# ML estimates for materials that may not exist (not simulated directly)

InCs2Br5 (I4mm, no. 107) was studied in ML-r2SCAN+rVV10, where its effective mass (holes) equals 2.47 m_e.

MgCdZn2As4 (P21) was studied in ML-DFT-r2SCAN, where its effective mass (holes) equals 0.45 m_e.

Within ML-r2SCAN+rVV10, Pb(C4H4N2)(SCN) (P2_1, no. 4) is found to have an effective mass (holes) of 2.84 m_e.

Within ML-r2SCAN+U, CaNi3W4O12 (P1) is found to have an effective mass (holes) of 5.1 m_e.

Within ML-r2SCAN+U, Pt2CuK2O6 (C2/m, no. 12) is found to have an effective mass (holes) of 9.2 m_e.

Be3InSF7 (P3) was studied in ML-DFT-r2SCAN, where its effective mass (holes) equals 5.8 m_e.

Within ML-DFT-r2SCAN, Fr14Ra7Sr7Th3Bi18 (P1) is found to have an effective mass (holes) of 4.0 m_e.

C5H4BrClCuP (P2_1/c, no. 14) was studied in ML-r2SCAN+rVV10, where its effective mass (holes) equals 10.0 m_e.

Be3RaO4 (P-62c, no. 190) was studied in ML-DFT-r2SCAN, where its effective mass (holes) equals 2.15 m_e.

Within ML-r2SCAN+rVV10, C10H10Cl4N6Cd (Cmc2_1, no. 36) is found to have an effective mass (holes) of 6.2 m_e.

C8H2Mg5Cs5O9 (C2/c, no. 15) was studied in ML-r2SCAN+rVV10, where its effective mass (holes) equals 8.6 m_e.

Within ML-r2SCAN+rVV10, C16H12BrNOS (P-1, no. 2) is found to have an effective mass (holes) of 8.3 m_e.

Within ML-DFT-r2SCAN, ScMo2O7F (P2/c) is found to have an effective mass (holes) of 3.21 m_e.

RbSb2Cl7 (P-1) was studied in ML-r2SCAN+rVV10, where its effective mass (holes) equals 4.1 m_e.

Mg(HSO3)2·4H2O (C2/c, no. 15) was studied in ML-r2SCAN+rVV10, where its effective mass (holes) equals 13.5 m_e.

V2EuK3O8 (P2_1/m, no. 11) was studied in ML-DFT-r2SCAN, where its effective mass (holes) equals 15.9 m_e.

Within ML-DFT-r2SCAN, RuLi6PbO6 (P4_3, no. 78) is found to have an effective mass (holes) of 12.2 m_e.

TlNa3Se2 (Pnma, no. 62) was studied in ML-DFT-r2SCAN, where its effective mass (holes) equals 1.19 m_e.

K3Na3Te8P6O36 (Cmm2) was studied in ML-DFT-r2SCAN, where its effective mass (holes) equals 4.4 m_e.

Within ML-r2SCAN+U, NpRb2O3 (Cmmm, no. 65) is found to have an effective mass (holes) of 12.7 m_e.

Within ML-r2SCAN+U, Pt3Cd2O8 (C2/m, no. 12) is found to have an effective mass (holes) of 2.59 m_e.

Rb4BaSi2Ag2S8 (I222) was studied in ML-r2SCAN+rVV10, where its effective mass (holes) equals 1.39 m_e.

VBiSiO6 (P1, no. 1) was studied in ML-r2SCAN+rVV10, where its effective mass (holes) equals 2.17 m_e.

Within ML-DFT-r2SCAN, Pb2Ga2ScNa2F15 (P312, no. 149) is found to have an effective mass (holes) of 1.99 m_e.